Estimates, from a fitted model

For each compound: ML-estimated formation energy [eV/atom]; ML-estimated volume per atom V₀ [Å³ per atom]; ML-estimated bulk modulus [GPa]; ML-estimated thermal conductivity [W/(cm K)]; ML-estimated Debye temperature [K]
ErSb2 (erbium antimonide): -0.79 26.5 62 0.113 220
ErRb12Br3S6: -1.6 37.3 18.0 0.0074 160
CaIF (P4/nmm, no. 129): -3.0 24.8 24.2 0.0231 210
Ir2Se3 (iridium selenide): -0.37 18.23 133 0.068 280
Ba2CrO5 (barium chromium oxide): -2.7 17.00 55 0.0172 290
Mn2YAu3O7 (manganese yttrium gold oxide): -1.6 13.04 142 0.0321 290
Cd2N6 (cadmium nitride): 0.53 14.73 38.6 0.0296 240
ErHI4: -1.1 36.2 12.5 0.0086 110
LuFO: -4.2 12.65 147 0.057 380
FeN0.273Ag0.637: 0.12 13.05 142 0.096 290
RbIBr2: -1.1 37.8 9.5 0.00500 110
Bi3Eu4: -1.1 35.6 38.6 0.0113 160
In5Ir3: -0.24 19.24 142 0.117 240
intermetallic Er12Ga3.28Fe1.72: -0.36 25.0 61 0.0095 220
Rb2ZrBr2F4: -3.1 23.7 20.0 0.0113 190
CrAs2 (chromium arsenide): -0.22 16.08 121 0.064 430
Bi2S5Ge2: -0.38 23.7 41.6 0.0087 220
AlSrSnO4F: -3.0 12.84 109 0.0297 450
Ca2IN: -1.4 22.8 58 0.0274 310
PSN: -0.31 17.77 30.4 0.125 370
Cr3S5: -0.9 16.67 74 0.0495 420
intermetallic Yb5Co2: -0.14 27.1 33.6 0.0126 150
RbReSe3S: -0.60 28.9 15.6 0.0103 140
MgTi5 (Cmmm): 0.02 18.22 89 0.139 400
Si0.83C0.17O2: -2.8 12.80 46.8 0.0342 550
Ni0.9Zn0.1F2 (nickel zinc fluoride) (P42/mnm, no. 136): -2.3 11.03 118 0.065 470
LuPt2Ge2 (lutetium platinum germanide) (I4/mmm, no. 139): -0.8 17.73 152 0.159 190
Ce3TiO8 (cerium titanium oxide): -3.7 12.98 187 0.051 450
Al3Hg2I9Cl4: -0.9 38.1 10.6 0.00459 100
CrS3: -0.63 17.48 48.6 0.052 370
Cs3HoCl6 (cesium holmium chloride): -2.5 37.5 16.2 0.0069 150
Cs2NaNdBr6 (cesium sodium neodymium bromide): -2.2 37.1 16.1 0.00480 140